compound & symmetry & case & method & remark & result \\
\hline
AlCuGeSe$_4$ & No. 82 & - & ML-r2SCAN+rVV10 & - & hole effective mass 0.99 m0 \\
TiBeSi$_8$Pt$_3$Au(106) & No. 111 & - & ML-r2SCAN & - & electron work function 4.74 eV \\
VGe$_2$/β-Ga$_2$O$_3$ (010) Schottky contact & - & - & ML-r2SCAN with HSE06 band edges & this method failed a lab check & electron barrier height 0.46 eV \\
TiB$_2$O$_5$ & No. 14 & temperature: 300 & ML-r2SCAN & - & direction-averaged phonon thermal conductivity of the isotopically pure crystal at 300 K from the Boltzmann transport equation with r2SCAN 16.8 W/(m K) \\
Rb2FeCrF7 & P3121 & - & ML-r2SCAN+U & - & estimated electronic band gap 2.70 eV \\
MoCuO$_3$ & No. 221 & - & ML-r2SCAN & - & rigidity modulus 86 GPa \\
ZrPdO$_4$ & No. 65 & - & ML-HSE06 & - & optical permittivity ε$_{opt}$ 6.63 \\
HCaMgSiN$_3$(001) & No. 12 & - & ML-r2SCAN & - & surface energy per unit area 1.06 J/m² \\